- cubic MgAl$_2$O$_4$(100)/monoclinic SrNb$_2$O$_6$(010) junction: ML-r2SCAN+rVV10 with HSE06 band edges valence offset (film less substrate) -0.3 eV